Surrogate-model predictions for materials that may not exist:

When amorphous SiO2/HfO2 with a mixed-oxide dipole layer (50% In, 50% Nb) is calculated with ML-r2SCAN (remark: a learned potential made the glass; this method failed a lab check; the HfO2 is largely crystalline), the ΔV_th is -0.139 V.
We ran ML-HSE06 on GdBiAs2O8 (Cmce) and found that its formation energy from the elements is -1.84 eV per atom.
We ran ML-r2SCAN on Zn2GaPN4 (Pmn2_1, orthorhombic) and found that its static k value is 9.8.
When PbZrO3(100) (Pbam)/ScAlN2(110) (Pmc2_1) [wurtzite (10-10)] is calculated with ML-r2SCAN+rVV10 with HSE06 band edges, the barrier height for holes going from PbZrO3 to ScAlN2 is 0.14 eV.